A fitted model's guesses for possibly hypothetical materials:

tetragonal ZnPt₆In (P4/mmm) | ML-DFT (r2SCAN) | shear sound velocity 2.0 km s⁻¹
tetragonal Ca₂IrAl₇ (P-4m2) | ML-DFT (r2SCAN) | shear sound velocity 3.0 km s⁻¹
Ra2P2S6 (R-3m) | ML-DFT (r2SCAN) | shear sound velocity 1.8 km s⁻¹
orthorhombic ordered FeSn₀.₇₅Ge₀.₂₅ (Pmmm) | ML-DFT (r2SCAN) | shear sound velocity 2.5 km s⁻¹
rhombohedral Sr₂YMg₉ (R-3m) | ML-DFT (r2SCAN) | shear sound velocity 2.8 km s⁻¹
cubic NaGa₇Fe₇ (Pm-3m) | ML-DFT (r2SCAN) | shear sound velocity 2.6 km s⁻¹
hexagonal NpFe₆CoGe₄Bi₃ (P-6m2) | ML-DFT (r2SCAN) | shear sound velocity 1.9 km s⁻¹
orthorhombic LaCuRh₂ (Cmcm) | ML-DFT (r2SCAN) | shear sound velocity 2.0 km s⁻¹
tetragonal Nb₂MoSi₂ (P4/mbm) | ML-DFT (r2SCAN) | shear sound velocity 4.1 km s⁻¹
hexagonal ordered Ba₀.₅Sr₀.₅C₆ (P6₃/mmc) | ML-DFT (r2SCAN) | shear sound velocity 5.0 km s⁻¹
monoclinic CsCO₂N₄ (C2/c) | ML-DFT (r2SCAN) | shear sound velocity 1.5 km s⁻¹
tetragonal Sc₄Ge₂C (I4/mmm) | ML-DFT (r2SCAN) | shear sound velocity 4.0 km s⁻¹